# Approximate values from a learned model for real and hypothetical materials

According to ML-r2SCAN with HSE06's shift, amorphous CaAsTeSe (atomic ratio Ca:As:Te:Se = 10:13:29:48) (remark: a learned potential made the glass; this method failed a lab check) has a predicted Tauc band gap of 1.06 eV. According to ML-DFT (r2SCAN), triclinic Sr3La6Cr4Mo2S24 (P-1) has a bulk modulus K of 60 GPa.